Approximate values from a learned model for possibly hypothetical materials (not first-principles results):

Ti2VMo2 (I4/mmm), (101) surface | an ML model of the study of adsorption in HSE06 (starting from r2SCAN's structures) | adsorption energy E_ads of CO calculated with the HSE06 hybrid functional -3.15 eV
Ir(111) on a GaPO4(01−12) substrate | ML-r2SCAN+rVV10 (remark: this method failed a lab check) | separation work 1.07 J m-2
RhPdTb2(101) surface (Pnma, orthorhombic) | ML-r2SCAN | surface formation energy 1.24 J m-2
amorphous Sn59Mg31Ga10 oxide | ML-r2SCAN+rVV10 (remark: a learned potential made the glass) | energy of formation ΔE_f -2.07 eV per atom